Estimates, from a fitted model

# ML-estimated band gap [electronvolts]; ML-estimated nanoindentation hardness [GPa]
RuTl2As2S7 = 1.45 0.94
Al0.64In0.13Ga0.23N0.95C0.05 = 3.99 15.1
Cd1.03V0.0009Se0.9691 = 1.76 0.76
Mg0.02La1.98O3 = 5.56 5.4
In2FeS3.85Se0.15 = 1.40 3.06
LiSnAsS4 = 2.09 1.02
Rb2HfPt3S6 [Fmmm] = 1.49 2.30
CaEu3Cu3P3Se13 = 1.91 2.03
Mo0.26W0.74Se1.74S0.26 = 1.65 4.34
KGa5S6 = 2.84 2.32
Bi2BrFeO4 = 1.76 2.52
Na2PH3Se5 = 2.66 1.02
CsMg0.14W1.86O6 = 3.35 5.1
Mg0.95Sb0.05O = 6.07 8.7
Ba1.4Sr5.6Cr4Se13 = 1.21 2.63
Mg0.3Hg0.7Se = 0.96 0.77